Estimates from a network trained on simulations for real and hypothetical materials (not simulated directly).

Crystal	Symmetry	System	Method	Remark	Result
amorphous Sn9Ge14Se77 (at.%)	-	-	ML-r²SCAN+rVV10	a learned potential made the glass	Young's modulus (Y) 14.6 GPa
largely disordered AlMg on amorphous Al2O3 with 2 O/nm² between them	-	-	ML-DFT (r2SCAN)	a learned potential made the glass; this method failed a lab check	effective work function 3.24 eV
CaMnZnP2	P2/m	-	ML-DFT (r2SCAN)	-	bulk modulus B 68 GPa
cubic SrSe(100)/rhombohedral CaCO3(0001) junction	-	-	ML-r²SCAN+rVV10 with HSE06 band edges	-	valence band offset (SrSe relative to CaCO3) 2.53 eV
Zr8BCN6	No. 139	neutral missing N atom, N-rich	ML-DFT (r2SCAN)	-	E_f 3.22 eV
Sc2Y2La	No. 127	neutral missing Sc atom, Sc-rich	ML-DFT (r2SCAN)	-	E_f 1.41 eV
Tl3W on amorphous ZrO2	-	-	ML-DFT (r2SCAN)	a learned potential made the glass	rigid work of separation 0.44 J/m2
Sn2PdSr	No. 63	-	ML-DFT (r2SCAN)	-	shear modulus μ 24.7 GPa
CsHoHgTe3	Cmcm	Cr on Ho's site	ML-r²SCAN+rVV10 with HSE06 band edges	further charges may be stable; 4f levels left out	(−/0) defect level above the top of the valence band 0.78 eV
junction between AlAs and ZnTe0.625S0.375, coherently strained to (001)-oriented InP	-	-	ML-HSE06 + spin-orbit coupling	this method failed a lab check	conduction band offset (ZnS0.375Te0.625 relative to AlAs) 0.16 eV
GaFe24Sr23O72	No. 1	-	ML-DFT (PBEsol)	-	estimated E_gap 0.00 eV
SrMg2Sb2	P-3m1	(10-12) surface, from the bulk band edges	ML-hybrid DFT (HSE06)	-	valence band maximum below the vacuum level 4.20 eV
Sb(0001) deposited on Ti-terminated 211 MAX-structured Ti2AlC(0001)	-	-	ML-r²SCAN+rVV10	this method failed a lab check	work of separation W_sep 2.18 J/m2
Ag2FrBrCl2	No. 11	-	ML-r²SCAN+rVV10	-	average electron effective mass 0.41 mₑ
Mn7Co7Si15Ni14Au8	No. 164	-	ML-DFT (r2SCAN)	-	estimated E_gap 0.00 eV
Mo4Sm9	No. 2	-	ML-DFT (r2SCAN)	-	room-temperature resistivity 246 uOhm cm
Er4AlPo2	Cmcm	-	ML-DFT (r2SCAN)	-	r2SCAN plasma frequency 2.13 eV
In2Sr3O5F2(001) surface	No. 139	-	ML-DFT (r2SCAN)	-	valence band maximum below the vacuum level 4.08 eV
ScAs5O14	P21	neutral O vacancy, O-rich	ML-DFT (r2SCAN)	-	E_f 1.69 eV
Ag2GaInS4	I-4	-	ML-DFT (r2SCAN)	-	static dielectric constant ε0 9.4
amorphous Si0.56Al0.44O0.89N0.593	-	-	an ML model of a learned potential	-	volumetric mass density 2.80 g/cc
bilayer CrOBr	-	-	ML-r²SCAN+rVV10	this method failed a lab check	ideal work of separation 0.251 J/m2
Ti3Pt5/GaN(10-10) contact	-	-	ML-r²SCAN with HSE06 band edges	this method failed a lab check	Schottky barrier Φn 0.71 eV
TiCu/InGaP2(001) contact	-	-	ML-r²SCAN with HSE06 band edges	this method failed a lab check	Schottky barrier Φn 0.71 eV